Estimates, from a fitted model

For each compound: ML-estimated enthalpy of formation ΔH_f [eV/atom]; ML-estimated shear modulus μ [GPa]
Cu3AuSe2 | -0.16, 18
Y5Tm3 | -0.08, 26
AsH3O4 | -1.19, 14
Sb5Si4 | 0.06, 22
CuI2 (copper(II) iodide) | -0.23, 9
Co2CaF6 | -2.95, 33
Al4GeO4 | -2.38, 57
Mo0.3Pd0.7 | -0.08, 90
K2PbBr4 | -1.53, 7.4
CaO2 (calcium peroxide) | -2.26, 56
NiH2SeO5 | -1.04, 30
Pr5Ni2Si4 [Pbam] | -0.79, 38
Rh2B | -0.26, 73
Gd0.98Sr0.02Ga1.5 | -0.69, 44
K3Na3Li3HSe4 | -1.19, 16
Ti3Al2 | -0.37, 68
Nb3.1Ni9.9 | -0.31, 80
Y2Tl3Fe4S10 | -1.06, 20
RbNaSe | -1.29, 11
V5Ni3 | -0.15, 75
RbMg3F7 | -3.72, 38
Ga0.89B1.3C0.7 [P6/mmm] | 0.01, 100
HN3 | 0.43, 6.0
Sr9N16P6 | -1.20, 56